# Predictions of a model fitted to DFT (not first-principles results)

amorphous Si47Sr37Sc16 oxide by an ML model of a learned potential => density 3.45 g cm⁻³
amorphous GeSe (atomic ratio Ge:Se = 13:87) by an ML model of a learned potential => density 4.01 g cm⁻³
amorphous Si46U30Al24 oxide by an ML model of a learned potential => density 3.06 g cm⁻³
amorphous Si–La–Al–O (20.8 at.% Si, 9.7 at.% La, 5.4 at.% Al and 64.2 at.% O) by an ML model of a learned potential => density 3.51 g cm⁻³
amorphous Sb77Al19Ta4 oxide by an ML model of a learned potential => density 4.35 g cm⁻³
amorphous Si–La–Al–O–N (17.5 at.% Si, 14.8 at.% La, 6.6 at.% Al, 48.8 at.% O and 12.2 at.% N) by an ML model of a learned potential => density 4.35 g cm⁻³
amorphous La–Ta–Si–O (21.3 at.% La, 8.2 at.% Ta, 6 at.% Si and 64.5 at.% O) by an ML model of a learned potential => density 6.09 g cm⁻³
amorphous GeSbSeS (atomic ratio Ge:Sb:Se:S = 14:7:58:21) by an ML model of a learned potential => density 3.82 g cm⁻³